{"formula": "1L-PtSe₂ on a Co(0001) electrode", "xc": "ML-r2SCAN+rVV10", "unrelaxed W_sep [J m⁻²]": 1.48}
{"formula": "monolayer SnO on CoSi2(111)", "xc": "ML-r2SCAN+rVV10", "unrelaxed W_sep [J m⁻²]": 1.21}
{"formula": "monolayer h-BN on IrO2(110)", "xc": "ML-r2SCAN+rVV10", "unrelaxed W_sep [J m⁻²]": 0.70}
{"formula": "1L-SnS₂ on a Cu(100) electrode", "xc": "ML-r2SCAN+rVV10", "unrelaxed W_sep [J m⁻²]": 3.89}